- Ti3W gate electrode on amorphous HfO2: ML-r²SCAN (remark: a learned potential made the glass; this method failed a lab check) WF_eff 3.6 eV
- monolayer Bi2Te3 on Fe(110): ML-r2SCAN+rVV10 with HSE06 band edges (remark: this method failed a lab check) n-type Schottky barrier -0.7 eV